ZnMn$_{3}$O$_{10}$ (space group P1, triclinic), neutral vacant Mn site, Mn-rich growth conditions by ML-r²SCAN → defect formation energy 7.06 eV
amorphous Al56Ta35Ba9 oxide by ML-r²SCAN+rVV10 (remark: a learned potential made the glass) → elastic modulus 106 GPa
K$_{2}$Ca$_{2}$(CO$_{3}$)$_{3}$ (40$\bar{4}$1) surface (space group R3, rhombohedral) by ML-r²SCAN → specific surface energy 0.55 J m-2
La3ZnAlO7 (space group P63), La and Al on each other's sites, charge: 0 by ML-r²SCAN+U → formation energy of a close antisite pair 3.07 eV
Tl2O3 (space group Ia-3), Tl vacancy by ML-HSE06 (remark: further charges may be stable) → donor level (+1/0) above E$_{v}$ 0.65 eV
LiMg$_{6}$Zn$_{4}$InAu$_{5}$ (space group Pm, monoclinic) by ML-r²SCAN → predicted energy gap 0.00 eV
CaNiCo$_{4}$Ge$_{2}$ (space group P4/mmm, tetragonal) by ML-r²SCAN → elastic shear modulus 53 GPa
Ba2HgMoO6 (space group I4/m) by ML-r²SCAN → ε(0) 52.7